Properties predicted by machine learning for possibly hypothetical materials.

## TcOCl2 (space group Immm, #71)
ML-DFT-HSE06 results
estimated energy band gap: 1.13 eV

## CsAl5Sb4Te2 (space group I-4m2)
ML-DFT-HSE06 results
estimated energy band gap: 1.61 eV

## AsSb3O6(SO4)4 (space group P1, #1)
ML-DFT-HSE06 results
estimated energy band gap: 3.52 eV

## Zn7Fe2O9 (space group C2/m, #12)
ML-DFT-HSE06 results
estimated energy band gap: 1.12 eV

## BaSc2Si3O10 (space group P21/m)
ML-GW (G0W0@r2SCAN) results
estimated energy band gap: 8.21 eV

## Y3AsTe2 (space group P63/mmc)
ML-DFT-HSE06 results
estimated energy band gap: 0.00 eV

## Mn(C4H4N2)2(TeCN)2 (space group C2/m, #12)
ML-DFT-HSE06 results
estimated energy band gap: 2.33 eV

## RbBaHgSb (space group P41, #76)
ML-evGW0 results
estimated energy band gap: 1.51 eV

## La2(CN2)NI (space group Cmmm, #65)
ML-DFT-HSE06 results
estimated energy band gap: 2.63 eV

## Y4AuTa11O36 (space group P-1, #2)
ML-DFT-HSE06 results
estimated energy band gap: 2.49 eV

## Bi2TeSe5 (space group P21/m, #11)
ML-DFT-HSE06 results
estimated energy band gap: 0.83 eV

## TlCrSnCl6 (space group P312, #149)
ML-DFT-HSE06 results
estimated energy band gap: 2.47 eV

## ScAl2N3 (space group Cmc21, #36)
ML-HSEsol results
estimated energy band gap: 4.37 eV

## MgSnTeO6 (space group P42nm, #102)
ML-DFT-HSE06 results
estimated energy band gap: 3.19 eV

## C7H5BrCl2O2 (space group P-1, #2)
ML-DFT-HSE06 results
estimated energy band gap: 4.21 eV

## Cs2Ni(CN)4 (space group I4/mcm, #140)
ML-GW (G0W0@r2SCAN) results
estimated energy band gap: 4.05 eV

## Rb6SbP (space group P-6m2, #187)
ML-DFT-HSE06 results
estimated energy band gap: 0.46 eV

## NaFeO3 (space group R-3c)
ML-DFT-HSE06 results
estimated energy band gap: 0.06 eV

## BiGa7Al24N32 (space group Cm, #8)
ML-DFT-HSE06 results
estimated energy band gap: 2.47 eV

## Rb2AgAsS4 (space group P-1)
ML-G0W0 with spin-orbit coupling results
estimated energy band gap: 3.38 eV

## ZnGeC8O8N12H20Br4 (space group P-1, #2)
ML-HSE06+D3 results
estimated energy band gap: 4.82 eV

## Sc2ZrO5 (space group P63/mmc, #194)
ML-DFT-HSE06 results
estimated energy band gap: 4.13 eV

## SrLaTi3PdO8 (space group P63/mmc, #194)
ML-DFT-HSE06 results
estimated energy band gap: 0.00 eV

## Mg4Ta2In2O11 (space group Amm2, #38)
ML-DFT-HSE06 results
estimated energy band gap: 3.11 eV